| crystal | space group | case | functional | ionization energy [eV] |
|---|---|---|---|---|
| ZnLu2Se4(100) surface | Fd-3m, cubic | from the bulk band edges | ML-HSE06 | 6.09 |